Surrogate-model predictions

When the P$_{Si}$-V$_{C}$ associate in 4H-SiC is calculated with ML-predicted HSE, the E$_b$ (> 0 is attractive) for E$_F$ at the CBM is 2.44 eV.

We ran estimated r²SCAN on As migration by the interstitial mechanism in HfO2 (Pca21) (polar orthorhombic, charge +3) and found that its migration barrier is 2.33 eV.

We ran ML-estimated HSE on the Mg$_{Ga}$-Si$_{N}$ associate in GaN and found that its E$_b$ (> 0 is attractive) for (Mg$_{Ga}$–Si$_{N}$) (q = +2) from Mg$_{Ga}$ (q = -1) + Si$_{N}$ (q = +3) is 2.19 eV.

When Y on Al's site next to interstitial H in alpha-Al2O3 (R-3c) is calculated with surrogate HSE, the E$_b$ (> 0 is attractive) for (Y$_{Al}$–H$_{i}$) (q = +1) from Y$_{Al}$ (q = 0) + H$_{i}$ (q = +1) is 0.31 eV.